Values estimated by a neural network for known or invented materials (not first-principles results)

Compound, Theory, VBO (film relative to the substrate) [eV]
Fm-3m KF(100) on R-3m CdCN2(11-20), ML-r2SCAN+rVV10 with HSE06 band edges, -3.51
I4/mmm Sr2TiO4(001) on Fm-3m BaS(100), ML-r2SCAN+rVV10 with HSE06 band edges, -0.54
NaCl (100) (Fm3̄m) grown on CuInS₂ (110) (I4̄2d), ML-r2SCAN+rVV10 with HSE06 band edges, -3.02
BN (110) (F4̄3m) grown on Ba₄Sb₂O (101) (I4/mmm), ML-r2SCAN+rVV10 with HSE06 band edges, -3.86
Cu₃VS₄ (110) (P4̄3m) grown on YCuS₂ (101) (Pnma), ML-r2SCAN+rVV10 with HSE06 band edges, 0.35
AlF₃ (0001) (R3̄c) grown on SnF₃ (100) (Fm3̄m), ML-r2SCAN+rVV10 with HSE06 band edges, -3.93
BaMg₂Sb₂ (101̄1) (P3̄m1) grown on Li₂PdO₂ (001) (Immm), ML-r2SCAN+rVV10 with HSE06 band edges, 2.18
P41212 SiO2(001) on P4/ncc Sr3SiO5(101), ML-r2SCAN+rVV10 with HSE06 band edges, -2.60